Surrogate-model predictions

Calculations on a GeTe (11-20) [R3m]/RbHoO<sub>2</sub> (10-14) [R-3m] junction with ML-estimated r2SCAN+rVV10 yield a W<sub>sep</sub> of 0.5 J/m².
With ML-estimated r2SCAN+rVV10, we obtain for a Ti<sub>3</sub>SiC<sub>2</sub> (0001) [P6<sub>3</sub>/mmc]/NdAlO<sub>3</sub> (10-11) [R-3c] junction (remark: this method failed a lab check: work of separation) a W<sub>sep</sub> of 2.2 J/m².
Calculations on an YSi (010) [Cmcm]/PbClF (001) [P4/nmm] junction with ML-estimated r2SCAN+rVV10 (remark: this method failed a lab check: work of separation) yield a W<sub>sep</sub> of 0.9 J/m².
Calculations on an Ar (110) [Fm-3m]/RbTmO<sub>2</sub> (10-14) [R-3m] junction with ML-estimated r2SCAN+rVV10 yield a W<sub>sep</sub> of 0.1 J/m².
With ML-estimated r2SCAN+rVV10, we obtain for a Mo<sub>3</sub>Si (100) [Pm-3n]/In (101) [I4/mmm] junction a W<sub>sep</sub> of 2.6 J/m².
With ML-estimated r2SCAN+rVV10, we obtain for Ni(111) on Sn-ended Ti2SnC(0001) (211 MAX structure) (remark: this method has passed no lab check, and failed one on pairs that react) a W<sub>sep</sub> of 3.4 J/m².
Calculations on a CuAu (001) [P4/mmm]/HfSi<sub>2</sub> (021) [Cmcm] junction with ML-estimated r2SCAN+rVV10 yield a W<sub>sep</sub> of 3.2 J/m².
With ML-estimated r2SCAN+rVV10, we obtain for a Gd<sub>3</sub>BiO<sub>3</sub> (100) [C2/m]/MgAl<sub>2</sub>C<sub>2</sub> (0001) [P-3m1] junction a W<sub>sep</sub> of 1 J/m².